Estimates for ideal, clean interfaces

[surrogate r2SCAN+rVV10] TiB2(10-11) (P6/mmm) on top of RbTbS2(10-14) (R-3m) (remark: this method failed a lab check: work of separation): work of separation W_sep = 1.1 J m-2
[surrogate r2SCAN+rVV10] Tm(0001) (P6_3/mmc) on top of BaAg2(011) (Imma): work of separation W_sep = 1.66 J m-2
[surrogate r2SCAN+rVV10] SrIn2O4(100) (Pnma) on top of AlAs(110) (F-43m): work of separation W_sep = 1.75 J m-2
[surrogate r2SCAN+rVV10] Cu3Au(111)/corundum-structured In2O3(11−20) (remark: this method failed a lab check: a work of adhesion's change between two substrates): work of separation W_sep = 1.29 J m-2
[surrogate r2SCAN+rVV10] La2BiO2(101) (I4/mmm) on top of ScN(100) (Fm-3m) (remark: this method failed a lab check: work of separation): work of separation W_sep = 0.94 J m-2
[surrogate r2SCAN+rVV10] HfW2(100) (Fd-3m) on top of Gd2BiO2(001) (I4/mmm): work of separation W_sep = 3.61 J m-2
[surrogate r2SCAN+rVV10] CdSe(110) (F-43m) on top of CaCl2(110) (Pnnm): work of separation W_sep = 0.32 J m-2
[surrogate r2SCAN+rVV10] VRh3(110) (Pm-3m) on top of AgScO2(11-20) (R-3m) (remark: this method failed a lab check: work of separation): work of separation W_sep = 1.99 J m-2